Learned estimates of DFT results for known or invented materials.

amorphous Sr0.42Si0.39Ti0.11Al0.08O1.54 / ML-r²SCAN (remark: a learned potential made the glass) / energy of formation (E_form): -3.19 eV/atom
amorphous Se0.42Te0.28Sb0.21Si0.09 / ML-r2SCAN+D3 (remark: a learned potential made the glass) / energy of formation (E_form): -0.14 eV/atom
amorphous Mg0.41Si0.29Ta0.18Al0.12O1.62 / ML-r²SCAN (remark: a learned potential made the glass) / energy of formation (E_form): -2.96 eV/atom
amorphous Si0.38Ta0.31Sc0.31O2 / ML-r²SCAN (remark: a learned potential made the glass) / energy of formation (E_form): -3.14 eV/atom
amorphous Se0.48Ge0.3Ga0.22 / ML-r2SCAN+D3 (remark: a learned potential made the glass) / energy of formation (E_form): -0.32 eV/atom
amorphous Ge10As8S82 / ML-r2SCAN+D3 (remark: a learned potential made the glass) / energy of formation (E_form): -0.06 eV/atom
amorphous magnesium silicon oxynitride (Mg0.64Si0.36O1.058N0.201) / ML-r²SCAN (remark: a learned potential made the glass) / energy of formation (E_form): -2.59 eV/atom
amorphous Si73La23Al4 oxide / ML-r²SCAN (remark: a learned potential made the glass) / energy of formation (E_form): -3.12 eV/atom
amorphous silicon aluminum oxynitride (Si0.71Al0.29O0.966N0.592) / ML-r²SCAN (remark: a learned potential made the glass) / energy of formation (E_form): -2.17 eV/atom
amorphous S0.42Ge0.28As0.19Se0.11 / ML-r2SCAN+D3 (remark: a learned potential made the glass) / energy of formation (E_form): -0.15 eV/atom
amorphous Ti41Y37As22 oxide / ML-r²SCAN (remark: a learned potential made the glass) / energy of formation (E_form): -3.03 eV/atom
amorphous Y0.41Sc0.29Si0.22Al0.08O1.61 / ML-r²SCAN (remark: a learned potential made the glass) / energy of formation (E_form): -3.47 eV/atom